Calculated results with some random noise added

Within approximate HSE06, a vacancy left by a missing O atom with the Sc-on-Hf substitution as its nearest neighbour in HfO2 [Pca21] is found to have an energy released by the reaction Sc_Hf(-1) + v_O(+1) → Sc_Hf–v_O(0) of 0.37 eV.

A complex of C on the Ga sublattice and substitutional C on the N site at nearest-neighbour separation in hexagonal GaN was studied in approximate HSE06, where its binding energy with pair and constituents neutral equals 3.4 eV.

Within approximate HSE06, a complex of phosphorus on the silicon site and an extra, interstitial hydrogen atom in silicon is found to have a binding energy (positive if they attract) (between neutral defects) of 1.44 eV.